Formula	Symmetry	Case	Theory	Remark	Result
(010)-oriented orthorhombic ZrTi2Si6 surface	Cmcm, #63	-	ML-RPBE	-	adsorption energy of H by RPBE 0.0 eV
crystalline Ni3Pb/a-ZrO2 interface	-	-	ML-r2SCAN	a learned potential made the glass; this method failed a lab check	effective work function 4.3 eV
orthorhombic SrTiGe2O7	Cmcm, #63	-	ML-r2SCAN	without LO-TO splitting	top optical phonon 941 cm-1
Ba2Ni2B4Se5S5	P1	-	ML-r2SCAN+U	-	energy of formation -0.8 eV/atom
Se in Al at 450 K	-	-	ML-r2SCAN	-	free energy of segregation to grain boundaries -0.9 eV
(10-10)-oriented hexagonal Zr3Ge surface	P6_3/mmc, #194	-	an ML model of the study of adsorption in HSE06 (starting from r2SCAN's structures)	-	adsorption energy of CO by HSE06 -2.9 eV
K3OI (100) (Pm-3m)/Cu2CdSiSe4 (010) (Pmn2_1) heterostructure	-	-	ML-r2SCAN+rVV10 with HSE06 band edges	-	valence offset (film less substrate) 0.2 eV
β-Al0.5In0.5GaO3/β-Al1.25Ga0.75O3 on β-Ga2O3(−201)	-	-	an ML model of a dielectric-dependent hybrid+SOC	this method failed a lab check	hole barrier from the first layer into the second 0.7 eV
monoclinic Sm(SO4)(OH)	P2_1/c, #14	-	ML-r2SCAN	without LO-TO splitting	top optical phonon 3775 cm-1
a-Dy0.6Zr0.4O1.46N0.16 on a GaN substrate	-	-	ML-r2SCAN with hybrid band edges	a learned potential made the glass; this method failed a lab check; 4f levels left out	electron barrier 1.4 eV
monoclinic C7H12N2O6	P2_1, #4	N_{i}, in the growth regime where the defect forms most readily	ML-r2SCAN with HSE06 band edges	further charges may be stable	formation energy with Fermi level in mid gap 3.2 eV
InSe (0001) (P6_3/mmc)/LaNbO4 (110) (C2/c) heterostructure	-	-	ML-r2SCAN+rVV10 with HSE06 band edges	-	valence offset (film less substrate) 0.4 eV